Surrogate-model predictions

hexagonal GeO₂, S(O)–Ga(Ge); surrogate HSE06; association energy ((Ga(Ge)–S(O))••• formed from Ga(Ge)• + S(O)••, > 0 is attractive): 3.35 eV
HfO2 in Pca21, N migration by the vacancy mechanism, polar orthorhombic, on O's site, paired with a vacancy of O, charge +3; ML-predicted r²SCAN; migration barrier: 1.17 eV
α-Al2O3 in R-3c, Sn on Al's site next to interstitial vanadium (V, which isn't a vacancy); ML-predicted HSE06 (remark: shallow levels aren't counted); trap level Et − Ev (+1/0): 5.14 eV
4H-CSi in P6₃mc, Niᵢ–C(Si); ML-estimated HSE06; association energy ((C(Si)–Niᵢ)•• formed from C(Si)× + Niᵢ••, > 0 is attractive): 1.08 eV
tetragonal SrTiO3 in I4/mcm, As on O's site next to Be on Sr's site; ML-predicted HSE06; association energy ((As(O)–Be(Sr))•••••••• formed from As(O)••••••• + Be(Sr)•, > 0 is attractive): 1.78 eV
h-BN, B(N)–Ag(B); ML-estimated HSE06; association energy (Fermi energy at the valence band edge, > 0 is attractive): 5.32 eV
β-Ga2O3 in C2/m, La on Ga's site next to Ti on Ga's site; surrogate HSE06; association energy ((La(Ga)–Ti(Ga))× formed from La(Ga)× + Ti(Ga)×, > 0 is attractive): 0.05 eV
Cu₂O in Pn-3m, migration of the C interstitial, cuprite, q=+2; estimated r²SCAN; migration barrier: 1.03 eV